{"formula": "cubic AlSb", "xc": "ML-HSE06+D3", "static dielectric constant ε0": 11}
{"formula": "InRbS₂", "sg": "R3̄c", "xc": "ML-r2SCAN and r2SCAN+rVV10", "static dielectric constant ε0": 12}
{"formula": "Bi₄MnYO₁₀", "sg": "Cmm2", "xc": "ML-DFT-r2SCAN", "static dielectric constant ε0": 38}
{"formula": "SnZnSiO₅", "sg": "P1̄", "xc": "ML-DFT-r2SCAN", "static dielectric constant ε0": 11}
{"formula": "CaGe₂B₂O₆", "sg": "R3̄", "xc": "ML-DFT-HSE06", "static dielectric constant ε0": 7}
{"formula": "AgAlS₂O₈", "sg": "C2/m", "xc": "ML-DFT-HSE06", "static dielectric constant ε0": 7}
{"formula": "HfGaBiO₅", "sg": "C2/c", "xc": "ML-r2SCAN and HSE06", "static dielectric constant ε0": 40}
{"formula": "NiS", "sg": "Fm-3m", "xc": "ML-r2SCAN+rVV10, with HSE06's ε∞", "static dielectric constant ε0": 16}
{"formula": "Bi₂ScCs₃", "sg": "Ibam", "xc": "ML-r2SCAN and r2SCAN+rVV10", "static dielectric constant ε0": 12}
{"formula": "EuVTeO6", "sg": "Imm2", "xc": "ML-PBEsol+U", "static dielectric constant ε0": 19}
{"formula": "Hf₂MnCaSe₆", "sg": "P1̄", "xc": "ML-DFT-r2SCAN", "static dielectric constant ε0": 23}
{"formula": "Pb2Te3", "sg": "C2/c", "xc": "ML-r2SCAN and r2SCAN+rVV10", "static dielectric constant ε0": 83}